Estimates for ideal, clean interfaces

With ML-r2SCAN+rVV10, we obtain for La(001)/CaMoO$_4$(112) (remark: this method failed a lab check: a work of adhesion's change between two substrates) a work of separation of 1.7 J/m². With ML-r2SCAN+rVV10, we obtain for β-Co(110)/corundum-type Cr$_2$O$_3$(0001) (remark: this method failed a lab check: work of separation) a work of separation of 2.24 J/m². With ML-r2SCAN+rVV10, we obtain for cubic MgAg(110)/hexagonal Ti(10$\bar{1}$1) a work of separation of 2.7 J/m². Calculations on P-421c Pd4S(110) on P21/m ZrSe3(001) with ML-r2SCAN+rVV10 (remark: this method failed a lab check: work of separation) yield a work of separation of 1.4 J/m². Calculations on hexagonal Mo$_2$GaC(0001)/orthorhombic GdAlO$_3$(110) with ML-r2SCAN+rVV10 (remark: this method failed a lab check: work of separation) yield a work of separation of 2 J/m². Calculations on I4/m Ti4O5(100) on P63mc KSnAs(10-10) with ML-r2SCAN+rVV10 (remark: this method failed a lab check: work of separation) yield a work of separation of 0.98 J/m². With ML-r2SCAN+rVV10, we obtain for tetragonal TmOI(001)/zircon-type HfSiO$_4$(101) a work of separation of 0.37 J/m². With ML-r2SCAN+rVV10, we obtain for L12 VRh$_3$(100)/B1 MgO(100) (remark: this method failed a lab check: work of separation) a work of separation of 1.14 J/m². With ML-r2SCAN+rVV10, we obtain for orthorhombic Rb$_2$S$_5$(001)/orthorhombic RuSb$_2$(101) a work of separation of 0.93 J/m². Calculations on Fe2P-type Pd$_2$Si(10$\bar{1}$0)/cubic NiMnSb(111) with ML-r2SCAN+rVV10 yield a work of separation of 3.37 J/m². With ML-r2SCAN+rVV10, we obtain for monoclinic NbSb$_2$(001)/tetragonal Ca$_4$Sb$_2$O(001) (remark: this method failed a lab check: work of separation) a work of separation of 1.09 J/m². Calculations on tetragonal Ti$_4$O$_5$(001)/cubic RuSi(100) with ML-r2SCAN+rVV10 (remark: this method failed a lab check: work of separation) yield a work of separation of 2.92 J/m². With ML-r2SCAN+rVV10, we obtain for cubic Mo$_3$Si(100)/orthorhombic ZrPtGe(001) a work of separation of 3.78 J/m². With ML-r2SCAN+rVV10, we obtain for orthorhombic Nb$_5$B$_6$(010)/orthorhombic Ni$_2$Si(100) a work of separation of 5.1 J/m². Calculations on cubic Mo$_3$Ge(111)/cubic LaMg$_2$(111) with ML-r2SCAN+rVV10 yield a work of separation of 2.98 J/m². Calculations on P-43m Cu3VS4(110) on Pnma NdRhO3(100) with ML-r2SCAN+rVV10 yield a work of separation of 1.39 J/m². Calculations on face-centered cubic Pd(110)/hexagonal Sc$_2$O$_2$S(0001) with ML-r2SCAN+rVV10 (remark: this method failed a lab check: work of separation) yield a work of separation of 1.22 J/m². Calculations on hexagonal NbN(10$\bar{1}$1)/orthorhombic Y$_3$Ge$_4$(001) with ML-r2SCAN+rVV10 yield a work of separation of 3.1 J/m². With ML-r2SCAN+rVV10, we obtain for cubic FeNi$_3$(100)/orthorhombic YGe$_3$(010) a work of separation of 4.14 J/m². With ML-r2SCAN+rVV10, we obtain for fcc Cu(110)/rhombohedral RbIO$_3$(11$\bar{2}$0) (remark: this method failed a lab check: work of separation) a work of separation of 1.01 J/m². Calculations on hexagonal Na$_3$P(0001)/t-ZrO$_2$(001) with ML-r2SCAN+rVV10 yield a work of separation of 0.73 J/m². With ML-r2SCAN+rVV10, we obtain for orthorhombic AuSn$_4$(010)/cubic PbS(100) (remark: this method failed a lab check: work of separation) a work of separation of 0.48 J/m². With ML-r2SCAN+rVV10, we obtain for hexagonal Be(0001)/cubic GaP(110) (remark: this method failed a lab check: work of separation) a work of separation of 1.34 J/m². With ML-r2SCAN+rVV10, we obtain for tetragonal ZrSiS(001)/tetragonal Fe$_2$B(001) a work of separation of 2.26 J/m².